Task: estimate the ML-r2SCAN meta-GGA result for amorphous Sb65La26Y9 oxide (remark: a learned potential made the glass).
Answer: formation energy -2.38 eV/atom

Task: estimate the ML-r2SCAN+D3 result for Ge43Si9S48 glass (remark: a learned potential made the glass).
Answer: formation energy -0.23 eV/atom

Task: estimate the ML-r2SCAN meta-GGA result for Ta0.68Si0.32O1.702N0.425 glass (remark: a learned potential made the glass).
Answer: formation energy -2.48 eV/atom

Q: What does ML-r2SCAN+D3 give for S19As7Se74 glass (remark: a learned potential made the glass)?
A: The formation energy is 0.07 eV/atom.

Q: What does ML-r2SCAN+D3 give for As24Sb10S66 glass (remark: a learned potential made the glass)?
A: The formation energy is -0.07 eV/atom.

Task: estimate the ML-r2SCAN meta-GGA result for 42.9Y2O3–47.1GeO2–10TiO2 glass (mol%) (remark: a learned potential made the glass).
Answer: formation energy -3.15 eV/atom

Q: What does ML-r2SCAN+D3 give for Se30Ga26S44 glass (remark: a learned potential made the glass)?
A: The formation energy is -0.37 eV/atom.

Task: estimate the ML-r2SCAN meta-GGA result for amorphous Si87Sr13 oxide (remark: a learned potential made the glass).
Answer: formation energy -2.97 eV/atom

Task: estimate the ML-r2SCAN+D3 result for Ge28Si16Te52S4 glass (remark: a learned potential made the glass).
Answer: formation energy 0.03 eV/atom

Q: What does ML-r2SCAN meta-GGA give for amorphous Si41Al32Y27 oxide (remark: a learned potential made the glass)?
A: The formation energy is -3.23 eV/atom.

Q: What does ML-r2SCAN meta-GGA give for Si0.74Al0.26O1.628N0.161 glass (remark: a learned potential made the glass)?
A: The formation energy is -2.75 eV/atom.

Q: What does ML-r2SCAN meta-GGA give for 25.2La2O3–46.3SiO2–10.9Y2O3–17.7MgO glass (mol%) (remark: a learned potential made the glass)?
A: The formation energy is -3.41 eV/atom.

Q: What does ML-r2SCAN meta-GGA give for amorphous Sb73La13Al10Ta4 oxide (remark: a learned potential made the glass)?
A: The formation energy is -2.16 eV/atom.

Task: estimate the ML-r2SCAN meta-GGA result for Si0.8Mg0.13La0.07O1.202N0.422 glass (remark: a learned potential made the glass).
Answer: formation energy -2.42 eV/atom

Task: estimate the ML-r2SCAN+D3 result for Si10Te17Se73 glass (remark: a learned potential made the glass).
Answer: formation energy -0.06 eV/atom

Q: What does ML-r2SCAN+D3 give for Sb15Si18Se63Te4 glass (remark: a learned potential made the glass)?
A: The formation energy is -0.29 eV/atom.

Task: estimate the ML-r2SCAN+D3 result for amorphous Ge48Ga11Te35Se6 (remark: a learned potential made the glass).
Answer: formation energy -0.04 eV/atom

Task: estimate the ML-r2SCAN+D3 result for Si15Te85 glass (remark: a learned potential made the glass).
Answer: formation energy 0.08 eV/atom

Q: What does ML-r2SCAN+D3 give for Sb10Te90 glass (remark: a learned potential made the glass)?
A: The formation energy is 0.08 eV/atom.

Task: estimate the ML-r2SCAN meta-GGA result for 46SiO2–29.8MgO–12.4La2O3–11.8Al2O3 glass (mol%) (remark: a learned potential made the glass).
Answer: formation energy -3.16 eV/atom

Q: What does ML-r2SCAN+D3 give for Sb10S46Se44 glass (remark: a learned potential made the glass)?
A: The formation energy is 0.06 eV/atom.

Task: estimate the ML-r2SCAN+D3 result for Si22Te78 glass (remark: a learned potential made the glass).
Answer: formation energy 0.05 eV/atom

Q: What does ML-r2SCAN+D3 give for amorphous Sb37Te56Se7 (remark: a learned potential made the glass)?
A: The formation energy is -0.02 eV/atom.

Task: estimate the ML-r2SCAN+D3 result for Ga25As13Ge22S29Se11 glass (remark: a learned potential made the glass).
Answer: formation energy -0.33 eV/atom

Q: What does ML-r2SCAN meta-GGA give for 64.9SiO2–20.3La2O3–14.9Ta2O5 glass (mol%) (remark: a learned potential made the glass)?
A: The formation energy is -3.19 eV/atom.

Task: estimate the ML-r2SCAN meta-GGA result for 71SiO2–19TiO2–10MgO glass (mol%) (remark: a learned potential made the glass).
Answer: formation energy -2.95 eV/atom

Q: What does ML-r2SCAN+D3 give for Si13As24Te51Se12 glass (remark: a learned potential made the glass)?
A: The formation energy is 0.02 eV/atom.

Task: estimate the ML-r2SCAN+D3 result for Te8Al8Se84 glass (remark: a learned potential made the glass).
Answer: formation energy -0.06 eV/atom

Q: What does ML-r2SCAN meta-GGA give for La0.47Si0.33Ti0.2O0.976N0.526 glass (remark: a learned potential made the glass)?
A: The formation energy is -2.65 eV/atom.

Q: What does ML-r2SCAN meta-GGA give for 81.7SiO2–13Ta2O5–5.3Y2O3 glass (mol%) (remark: a learned potential made the glass)?
A: The formation energy is -2.99 eV/atom.

Task: estimate the ML-r2SCAN meta-GGA result for 74.5GeO2–23.5MgO–2Y2O3 glass (mol%) (remark: a learned potential made the glass).
Answer: formation energy -2.32 eV/atom

Q: What does ML-r2SCAN meta-GGA give for amorphous Al60La23Si17 oxide (remark: a learned potential made the glass)?
A: The formation energy is -3.26 eV/atom.